Estimates for ideal, clean interfaces

* cubic Nb₃Sn(111)/cubic PbSe(111) interface: surrogate r2SCAN+rVV10 (remark: this method failed a lab check: work of separation) work of separation 2 J m-2
* tetragonal ZnIn₂Te₄(001)/orthorhombic Zn₂SnO₄(001) [spinel (100)] interface: surrogate r2SCAN+rVV10 work of separation 1 J m-2
* Tl(0001)/ZrO2-terminated BaZrO₃(001): surrogate r2SCAN+rVV10 (remark: this method failed a lab check: a work of adhesion's change between two substrates) work of separation 0.6 J m-2
* tetragonal Mo₃B₂(110)/cubic GaP(110) interface: surrogate r2SCAN+rVV10 (remark: this method failed a lab check: work of separation) work of separation 3.1 J m-2